| Crystal | Symmetry | Theory | Remark | Highest-frequency Γ mode without LO–TO splitting [1/cm] |
|---|---|---|---|---|
| Ba$_{4}$Tm$_{2}$MgTa$_{4}$O$_{18}$ | Fm$\bar{3}$m, cubic | ML-r²SCAN+U | without LO-TO splitting | 851 |